Properties predicted by machine learning for materials that may not exist

According to ML-DFT-HSE06, the (20-1) monoclinic Sb2SeS2 surface (space group C2/m) (from the bulk band edges) has an ionisation energy of 5.40 eV.

According to ML-DFT-HSE06, the (100) orthorhombic RbNbV2O8 surface (space group Pnma) (from the bulk band edges) has an ionisation energy of 8.47 eV.